Read every value below as a machine-learned estimate of what the stated method would give, not as a calculation or measurement. Some random noise has been added.

Applied to Bi on Si's site next to interstitial Pt in zinc-blende SiGe (F-43m, an ordered alloy), ML-estimated HSE06 gives the complex binding energy for neutral pair from neutral constituents (energy cost of separating the pair) as 0.63 eV.
With exchange and correlation described by ML-estimated HSE06, the binding energy (positive if they attract) (between neutral defects) for a substitutional Mn atom complexed with a substitutional Re atom in Si-I is 2.1 eV.
Here the complex binding energy (positive if bound) for neutral defects for the $\mathrm{Se_{Si}}$-$\mathrm{Fe_{Ge}}$ complex in zinc-blende Si$_{0.5}$Ge$_{0.5}$ (atomically ordered alloy) is given by ML-estimated HSE06 as about 2.29 eV.
The association energy (neutral pair from neutral constituents, energy cost of separating the pair) for a substitutional Al impurity paired with a substitutional Li impurity in Ge (germanium), according to ML-estimated HSE06, is 0.6 eV.
Going by ML-estimated HSE06, the binding energy (energy released on pairing) for neutral defects for a nearest-neighbor F(Ge)–Y(Ge) pair in zinc-blende SiGe (ordered alloy phase) should be 3.3 eV.
